Nd2PdPb in Pm; ML-r2SCAN; elastic tensor component C12: 53 GPa